# Approximate values from a learned model for real and hypothetical materials

Calculations on VWBP [Pmn2₁] with ML-r2SCAN+rVV10 yield a size of the spin polarisation at Fermi level of 0.9 %. With ML-DFT-r2SCAN, we obtain for CaMnNi₄ [F-43m] a size of the spin polarisation at Fermi level of 70.1 %.